Estimated by a model fitted to DFT

According to surrogate HSE06, the O_C-Se_C complex in 4H-SiC (P63mc) (remark: shallow levels aren't counted) has a ε(+2/+1) measured down from the conduction band edge of 0.59 eV.
According to ML-predicted HSE06, a Si_Hf substitution next to tellurium substituting for oxygen in monoclinic HfO2 has a binding energy of the pair in charge state +8 of 2.84 eV.